BiHg4Se2Cl5 (space group P21) was studied in ML-HSE06, where its estimated Eg^dir (with SOC) equals 2.86 eV.
Within ML-HSE06, TlScP2S6 (space group Fdd2) is found to have an estimated Eg^dir (with SOC) of 3.27 eV.
NaPd2AuS4 (space group P2/m) was studied in ML-HSE06, where its estimated Eg^dir (with SOC) equals 1.40 eV.
Cs3ZrCl7 (space group Cm) was studied in ML-r2SCAN+rVV10, where its estimated Eg^dir (with SOC) equals 3.83 eV.
Within ML-HSE06, Mg4SnSi (space group R-3m) is found to have an estimated Eg^dir (with SOC) of 0.84 eV.
Sr2ThH8 (space group Immm) was studied in ML-HSE06, where its estimated Eg^dir (with SOC) equals 3.17 eV.
Within ML-r²SCAN, Tl3MgBa2F9 (space group P-3m1) is found to have an estimated Eg^dir (with SOC) of 4.47 eV.
Within ML-HSE06, Rb2ZrBrCl5 (space group I4mm) is found to have an estimated Eg^dir (with SOC) of 4.28 eV.
Within ML-r2SCAN+rVV10, Cs2LaLuTe2O2 (space group R3m) is found to have an estimated Eg^dir (with SOC) of 2.01 eV.
Gd2AgSbS5 (space group Pnma) was studied in ML-HSE06, where its estimated Eg^dir (with SOC) equals 1.93 eV.
Within ML-r2SCAN+rVV10, Sr3Li4AlCd2Bi5 (space group Pmma) is found to have an estimated Eg^dir (with SOC) of 0.17 eV.
Within ML-HSE06, CoTh6Cl15 (space group Im-3m) is found to have an estimated Eg^dir (with SOC) of 1.04 eV.